Properties predicted by machine learning for possibly hypothetical materials.

With ML-DFT (r2SCAN), we obtain for Y2Cr6Si4C [Cmcm] a modulus of rigidity of 94 GPa.